Estimated by a model fitted to DFT

crystal	theory	remark	work of separation [J m⁻²]
I4/mmm WSi2(001) on P63/m AcCl3(10-10)	ML-estimated r2SCAN+rVV10	this method failed a lab check: work of separation	0.3
LaAsTe (001) with a SrZn₂As₂ (10-11) overlayer	ML-estimated r2SCAN+rVV10	-	0.8
IrAs₃ (110) with a Mo₃Ga (110) overlayer	ML-estimated r2SCAN+rVV10	this method failed a lab check: work of separation	3.8
MgS (100) with a Cd (0001) overlayer	ML-estimated r2SCAN+rVV10	this method failed a lab check: work of separation	0.4
V₂MoO₈ (010) with a TaB₂ (0001) overlayer	ML-estimated r2SCAN+rVV10	this method failed a lab check: work of separation	4.1
BaAg₅ (0001) with a ScAl₃ (111) overlayer	ML-estimated r2SCAN+rVV10	-	2.3
ZrIr₃ (100) with a MgAu (111) overlayer	ML-estimated r2SCAN+rVV10	-	3.4
SrSn (001) with a LaZn (100) overlayer	ML-estimated r2SCAN+rVV10	-	1.4
PtIn₂ (110) with a TiRe (100) overlayer	ML-estimated r2SCAN+rVV10	-	3.2
SnO₂ (101) with a TlAgTe (001) overlayer	ML-estimated r2SCAN+rVV10	-	0.9
Fd-3m YIr2(100) on R-3m SrCN2(01-12)	ML-estimated r2SCAN+rVV10	this method failed a lab check: work of separation	1.4
R-3m B(11-20) on P3121 Te(10-10)	ML-estimated r2SCAN+rVV10	-	1.8
SiC (100) (F-43m) with a ThS₂ (100) overlayer	ML-estimated r2SCAN+rVV10	-	3.2
Cr (110) on top of orthorhombic perovskite-structured LaGaO₃ (100)	ML-estimated r2SCAN+rVV10	this method failed a lab check: a work of adhesion's change between two substrates	2.5
Al(001) on NbN(110) (rock salt structure)	ML-estimated r2SCAN+rVV10	this method has passed no lab check, and failed one on pairs that react	2.9
AgGaSe₂ (101) with a RuO₂ (101) overlayer	ML-estimated r2SCAN+rVV10	this method failed a lab check: work of separation	0.8